Estimated by a model fitted to DFT

## zinc-blende gallium monophosphide [No. 216], F_P–Be_i complex
ML-estimated hybrid DFT (HSE06) results
binding energy (positive if they attract) (F_P(0) + Be_i(+2) → F_P–Be_i(+2)): 1.24 eV

## m-hafnium(IV) oxide, Al_Hf–Sr_Hf complex
ML-predicted hybrid DFT (HSE06) results
binding energy (positive if they attract) (Al_Hf(-1) + Sr_Hf(0) → Al_Hf–Sr_Hf(-1)): 1.77 eV

## 2H-WSe2 [P63/mmc], Cl on Se's site next to interstitial Li
ML-hybrid DFT (HSE06) results
binding energy (positive if they attract) (Cl_Se(0) + Li_i(+1) + e⁻ → Cl_Se–Li_i(0)): 0.09 eV

## 3C-carborundum, Cl_C–S_C complex
ML-hybrid DFT (HSE06) results
binding energy (positive if they attract) (Fermi level at the conduction band's bottom): 0 eV

## β-gallium sesquioxide [No. 12], Ca_Ga–Mn_Ga complex
estimated hybrid DFT (HSE06) results
binding energy (positive if they attract) (Ca_Ga(0) + Mn_Ga(+1) → Ca_Ga–Mn_Ga(+1)): 0.86 eV

## BeO [P63mc], Ge migration by the vacancy mechanism, wurtzite, on Be's site, paired with a vacancy of Be, charge 0
ML-predicted DFT (r2SCAN) results
migration barrier: 2.31 eV

## wurtzite gallium mononitride, Fe_Ga–Ni_i complex
ML-estimated hybrid DFT (HSE06) results
binding energy (positive if they attract) (Fe_Ga(0) + Ni_i(+1) → Fe_Ga–Ni_i(+1)): 0.48 eV

## zinc-blende aluminium arsenide, pair made of a Sc atom occupying an Al lattice site and a vanadium interstitial
estimated hybrid DFT (HSE06) results
remark: shallow levels aren't counted
transition level below conduction band (+2/+1): 1.42 eV

## theta-aluminum(III) oxide, As_O–Cu_i complex
estimated hybrid DFT (HSE06) results
binding energy (positive if they attract) (As_O(-1) + Cu_i(+1) → As_O–Cu_i(0)): 1.35 eV

## α-quartz silicon(IV) oxide, Y_Si–Na_i complex
ML-hybrid DFT (HSE06) results
binding energy (positive if they attract) (Y_Si(-1) + Na_i(-1) → Y_Si–Na_i(-2)): 0.2 eV

## hexagonal La2O3 [P-3m1], In on La's site next to Zn on La's site
ML-estimated hybrid DFT (HSE06) results
remark: shallow levels aren't counted
transition level above valence band (+1/0): 0.84 eV

## ordered Hf0.5Zr0.5O2 [No. 7], Lu_Hf–Va_Hf complex, ordered mixed crystal
estimated hybrid DFT (HSE06) results
binding energy (positive if they attract) (Fermi level at the host's own trapped hole's level): 1.08 eV

## bixbyite diindium trioxide [No. 206], C_In–Ga_In complex
ML-predicted hybrid DFT (HSE06) results
binding energy (positive if they attract) (between neutral defects): 0.33 eV

## diamond-cubic germanium, Sr–vacancy pair moving on the Ge sublattice, -4 charge state
estimated DFT (r2SCAN) results
migration barrier: 2.17 eV

## wurtzite aluminium nitride [No. 186], As_N–Zr_Al complex
ML-predicted hybrid DFT (HSE06) results
binding energy (positive if they attract) (As_N(+1) + Zr_Al(+1) → As_N–Zr_Al(+2)): -0.38 eV

## rock-salt magnesium monoxide, Li_Mg–Se_O complex
surrogate hybrid DFT (HSE06) results
binding energy (positive if they attract) (between neutral defects): 1.86 eV